Machine-learning estimates, not calculations

AlB2-type ThNi2(10-11)/β′-TaRu(110) stack by ML-predicted r2SCAN+rVV10 => work of separation per unit area 3.9 J/m2
Sr2TiO4(001) (K2NiF4 type)/CoAl(110) interface by ML-predicted r2SCAN+rVV10 (remark: this method failed a lab check: a work of adhesion's change between two substrates) => interface separation energy 0.9 J/m2
cubic CoSi2(111)/cubic FeRh(110) stack by ML-predicted r2SCAN+rVV10 => work of separation per unit area 3.6 J/m2
Cmcm HfGe2(001) on Fm-3m ScSb(100) by ML-predicted r2SCAN+rVV10 => work of separation per unit area 1.2 J/m2
P63/mmc MoSe2(0001) on P2/c ZnWO4(110) by ML-predicted r2SCAN+rVV10 => work of separation per unit area 0.4 J/m2
Im-3m Mo(100) on Fm-3m NbC(100) by ML-predicted r2SCAN+rVV10 => work of separation per unit area 5.6 J/m2
β-Mo2N(101)/cubic TiRu(110) stack by ML-predicted r2SCAN+rVV10 => work of separation per unit area 4.7 J/m2
Pm-3m Fe4N(100) on Fm-3m Cu(100) by ML-predicted r2SCAN+rVV10 => work of separation per unit area 3.4 J/m2
pyrite-type RuSe2(100)/cubic InP(110) stack by ML-predicted r2SCAN+rVV10 => work of separation per unit area 1.1 J/m2
hexagonal Hf(10-11)/cubic YSe(100) stack by ML-predicted r2SCAN+rVV10 => work of separation per unit area 1.7 J/m2
tetragonal BaCu2O2(001)/tetragonal BaTiO3(100) stack by ML-predicted r2SCAN+rVV10 => work of separation per unit area 2.6 J/m2
C49 ZrSi2(001)/cubic PdCu3(110) stack by ML-predicted r2SCAN+rVV10 => work of separation per unit area 3.4 J/m2